## K6Na2BeGeTe3S4 in P-1
ML-r2SCANh results
remark: without LO-TO splitting
highest phonon wavenumber at q = 0 (without LO–TO splitting): 539 cm⁻¹

## RbSeF6 in Fm-3m
ML-DFT-r2SCAN results
remark: without LO-TO splitting
highest phonon wavenumber at q = 0 (without LO–TO splitting): 569 cm⁻¹